Estimated by a model fitted to DFT

RbHgF3(100) (Pm-3m)/HgCdTe2(001) (P-4m2) [zincblende (100)] stack | ML-predicted r2SCAN+rVV10 | work per unit area to separate the interface into two free surfaces: 0.54 J m-2
Ti2InN(0001) (P63/mmc)/VRh3(111) (Pm-3m) stack | ML-predicted r2SCAN+rVV10 | work per unit area to separate the interface into two free surfaces: 5.5 J m-2
Co(10-10) (P63/mmc)/Ir2Si(100) (Pnma) stack | ML-predicted r2SCAN+rVV10 | work per unit area to separate the interface into two free surfaces: 4.03 J m-2
Sr3P2O8(0001) (R-3m)/CuBSe2(103) (I-42d) stack | ML-predicted r2SCAN+rVV10 | work per unit area to separate the interface into two free surfaces: 0.51 J m-2
Nb6C5(11-1) (C2/m)/Er(0001) (P63/mmc) stack | ML-predicted r2SCAN+rVV10 | work per unit area to separate the interface into two free surfaces: 3.66 J m-2
IrO2(110) (P42/mnm)/Hf(0001) (P63/mmc) stack | ML-predicted r2SCAN+rVV10 | work per unit area to separate the interface into two free surfaces: 5.96 J m-2
Cu(001) on Mo-ended Mo2B(001) (CuAl2 structure) | ML-predicted r2SCAN+rVV10 (remark: this method has passed no lab check, and failed one on pairs that react) | reversible work per unit area to separate the interface into two free surfaces: 3.95 J m-2
F-43m AlAs(111)A on P-3m1 CaCd2Sb2(0001) | ML-predicted r2SCAN+rVV10 | work per unit area to separate the interface into two free surfaces: 0.94 J m-2
Ti6Ge5(011) (Ibam)/NiB(110) (Cmcm) stack | ML-predicted r2SCAN+rVV10 | work per unit area to separate the interface into two free surfaces: 3.91 J m-2
Bi2O2Se(101) (I4/mmm)/SnO(001) (P4/nmm) stack | ML-predicted r2SCAN+rVV10 | work per unit area to separate the interface into two free surfaces: 0.33 J m-2
Bi4Se3(0001) (R-3m)/BeSe(100) (F-43m) stack | ML-predicted r2SCAN+rVV10 (remark: this method failed a lab check: work of separation) | work per unit area to separate the interface into two free surfaces: 0.34 J m-2
Ga2AsP(001) (P-4m2) [zincblende (100)]/FeP2(101) (Pnnm) stack | ML-predicted r2SCAN+rVV10 | work per unit area to separate the interface into two free surfaces: 1.97 J m-2
Ce(001) bonded to Ti-terminated Ti2GaC(0001) (211 MAX structure) | ML-predicted r2SCAN+rVV10 (remark: this method has passed no lab check, and failed one on pairs that react) | reversible work per unit area to separate the interface into two free surfaces: 2.97 J m-2
Os(10-11) (P63/mmc)/YN(100) (Fm-3m) stack | ML-predicted r2SCAN+rVV10 (remark: this method failed a lab check: work of separation) | work per unit area to separate the interface into two free surfaces: 2.21 J m-2
W(110) (Im-3m)/LaH2(111) (Fm-3m) stack | ML-predicted r2SCAN+rVV10 | work per unit area to separate the interface into two free surfaces: 2.48 J m-2
Pd(111) (Fm-3m)/Ba5Ta4O15(0001) (P-3m1) stack | ML-predicted r2SCAN+rVV10 (remark: this method failed a lab check: work of separation) | work per unit area to separate the interface into two free surfaces: 0.89 J m-2
LiO(0001) (P63/mmc)/Na2PtO2(011) (Immm) stack | ML-predicted r2SCAN+rVV10 | work per unit area to separate the interface into two free surfaces: 1.84 J m-2
TiSe(10-10) (P63/mmc)/AuSn(10-11) (P63/mmc) stack | ML-predicted r2SCAN+rVV10 | work per unit area to separate the interface into two free surfaces: 1.1 J m-2
Ni2Si(100) (Pnma)/Ag3PSe4(110) (Pmn21) stack | ML-predicted r2SCAN+rVV10 (remark: this method failed a lab check: work of separation) | work per unit area to separate the interface into two free surfaces: 1.69 J m-2
P63/mmc Ru(0001) on Pm-3n Nb3Sn(110) | ML-predicted r2SCAN+rVV10 | work per unit area to separate the interface into two free surfaces: 5.11 J m-2
Ru(10-10) (P63/mmc)/Ta2Si(101) (I4/mcm) stack | ML-predicted r2SCAN+rVV10 | work per unit area to separate the interface into two free surfaces: 5.22 J m-2
SmRh(100) (Pm-3m)/ZrSi2(010) (Cmcm) stack | ML-predicted r2SCAN+rVV10 | work per unit area to separate the interface into two free surfaces: 4.78 J m-2
Ir4Si5(001) (P21/m)/PdTe2(0001) (P-3m1) stack | ML-predicted r2SCAN+rVV10 | work per unit area to separate the interface into two free surfaces: 1.45 J m-2
Pm-3m VTc(100) on Fm-3m Ag(100) | ML-predicted r2SCAN+rVV10 | work per unit area to separate the interface into two free surfaces: 3.6 J m-2
WP2(010) (Cmc21)/TiB2(0001) (P6/mmm) stack | ML-predicted r2SCAN+rVV10 | work per unit area to separate the interface into two free surfaces: 4.15 J m-2
Pm-3m Ca3PN(100) on Pm-3m KHgF3(100) | ML-predicted r2SCAN+rVV10 | work per unit area to separate the interface into two free surfaces: 3.95 J m-2
Tl(0001) (P63/mmc)/Mg2SiO4(100) (Pnma) stack | ML-predicted r2SCAN+rVV10 (remark: this method failed a lab check: work of separation) | work per unit area to separate the interface into two free surfaces: 0.64 J m-2
Ir(001) bonded to C(110) (diamond structure) | ML-predicted r2SCAN+rVV10 (remark: this method failed its lab check) | reversible work per unit area to separate the interface into two free surfaces: 4.91 J m-2
CuInS2(110) (I-42d)/BaTiO3(110) (P4mm) stack | ML-predicted r2SCAN+rVV10 | work per unit area to separate the interface into two free surfaces: 1.18 J m-2
Ti3Ge(110) (I-4)/TmAu(111) (Pm-3m) stack | ML-predicted r2SCAN+rVV10 | work per unit area to separate the interface into two free surfaces: 2.55 J m-2
Im-3m Cs(100) on I4/mcm CuAl2(211) | ML-predicted r2SCAN+rVV10 | work per unit area to separate the interface into two free surfaces: 0.96 J m-2
Pt(111) bonded to BaF2(110) (fluorite structure) | ML-predicted r2SCAN+rVV10 (remark: this method failed a lab check: a work of adhesion's change between two substrates) | reversible work per unit area to separate the interface into two free surfaces: 0.49 J m-2